# Estimates from a network trained on simulations (not first-principles results)

Fe$_{2}$AgIrPd$_{4}$ [R$\bar{3}$m, rhombohedral]; ML-PBEsol; modulus of rigidity: 67 GPa
CuPd7 [Fm-3m], neutral Pd vacancy, Pd-rich; ML-PBEsol; E$_{f}$: 1.21 eV